# Estimates from a network trained on simulations for materials that may not exist

Calculations on the (111) face of Hf<sub>2</sub>Si<sub>6</sub>SnO<sub>18</sub> (P2<sub>1</sub>/c) with ML-r²SCAN yield an ionization potential of 7.21 eV.

Calculations on the (010) surface of Ca6Ga12Sb4As3P9 (P-1) with ML-r²SCAN+rVV10 yield an ionization potential of 4.30 eV.

With ML-r²SCAN+U, we obtain for the (331) face of CrNaCs<sub>2</sub>F<sub>6</sub> (Fm-3m) an ionization potential of 4.93 eV.

Calculations on the (110) face of As<sub>3</sub>N<sub>5</sub> (Pnnm) with ML-r²SCAN yield an ionization potential of 5.89 eV.

Calculations on the (010) face of MgSrF<sub>4</sub> (Cmc2<sub>1</sub>) with ML-r²SCAN+U yield an ionization potential of 8.71 eV.

With ML-r²SCAN, we obtain for the (101) face of Ba<sub>6</sub>Ga<sub>2</sub>O<sub>10</sub> (I4/m) an ionization potential of 3.93 eV.

Calculations on the (110) face of ordered Mg<sub>0.75</sub>Cd<sub>0.25</sub>Te (P-43m) with ML-r²SCAN+rVV10 yield an ionization potential of 5.97 eV.

With ML-r²SCAN+rVV10, we obtain for the (110) face of WNa<sub>5</sub>O<sub>4</sub>N (Cmc2<sub>1</sub>) an ionization potential of 4.05 eV.

With ML-r²SCAN+rVV10, we obtain for the (0001) surface of FeSb2Se4 (R-3m) an ionization potential of 4.93 eV.

With ML-r²SCAN, we obtain for the (100) face of NaBa<sub>2</sub>Ge<sub>3</sub>O<sub>9</sub>H (P-1) an ionization potential of 6.47 eV.

Calculations on the (130) face of GeO (Pmc2<sub>1</sub>) with ML-r²SCAN yield an ionization potential of 5.23 eV.

With ML-r²SCAN, we obtain for the (100) face of SnBaO<sub>2</sub> (Pbca) an ionization potential of 4.67 eV.

With ML-r²SCAN+rVV10, we obtain for the (001) face of Na<sub>2</sub>SbI<sub>5</sub> (P-1) an ionization potential of 6.38 eV.

With ML-r²SCAN, we obtain for the (100) face of xenotime ErPO<sub>4</sub> (remark: 4f levels left out) an ionization potential of 7.67 eV.

With ML-r²SCAN+U, we obtain for the (21-34) surface of Bi3CrO6 (R-3) an ionization potential of 4.21 eV.

With ML-r²SCAN+rVV10, we obtain for the (0001) face of UO<sub>2</sub>F<sub>2</sub> (R-3m) an ionization potential of 9.26 eV.

Calculations on the (12-32) face of CaRa<sub>2</sub>O<sub>3</sub> (P-3m1) with ML-r²SCAN yield an ionization potential of 3.07 eV.

With ML-r²SCAN+rVV10, we obtain for the (101) face of NbI<sub>4</sub> (C2/m) an ionization potential of 5.84 eV.

Calculations on the (010) surface of Sr2CoMoO6 (P-1) with ML-r²SCAN yield an ionization potential of 4.58 eV.

With ML-r²SCAN, we obtain for the (010) face of ZrGd<sub>2</sub>PbO<sub>7</sub> (Imma) an ionization potential of 5.76 eV.

With ML-r²SCAN, we obtain for the (1-11) surface of Zn2Sb4H2CO14 (P1) an ionization potential of 7.19 eV.

Calculations on the (01-11) surface of Ca6N3ICl2 (P-3m1) with ML-r²SCAN yield an ionization potential of 3.86 eV.

With ML-r²SCAN, we obtain for the (121) surface of Pb2TiO4 (P-1) an ionization potential of 5.41 eV.

Calculations on the (110) face of GaY<sub>3</sub>O<sub>6</sub> (Cmc2<sub>1</sub>) with ML-r²SCAN yield an ionization potential of 5.58 eV.

With ML-r²SCAN, we obtain for the (010) face of Bi<sub>3</sub>SbS<sub>6</sub> (Pc) an ionization potential of 5.72 eV.

With ML-r²SCAN, we obtain for the (001) face of CaAg<sub>2</sub>SiTe<sub>4</sub> (I-42m) an ionization potential of 5.28 eV.

Calculations on the (010) surface of Cs3Th6BSb4As6 (P-1) with ML-r²SCAN yield an ionization potential of 2.68 eV.

With ML-r²SCAN+rVV10, we obtain for the (102) surface of KSn2Cl5 (I4/mcm) an ionization potential of 6.45 eV.

With ML-r²SCAN, we obtain for the (010) face of VCu<sub>2</sub>RbS<sub>4</sub> (Ama2) an ionization potential of 4.27 eV.

With ML-r²SCAN, we obtain for the (10-1) face of GdSbO<sub>4</sub> (C2/c) an ionization potential of 6.64 eV.

With ML-r²SCAN+rVV10, we obtain for the (100) surface of Rb4TiO4 (P42/n) an ionization potential of 3.04 eV.

Calculations on the (112) face of AlGdO<sub>3</sub> (Pnma) with ML-r²SCAN yield an ionization potential of 6.58 eV.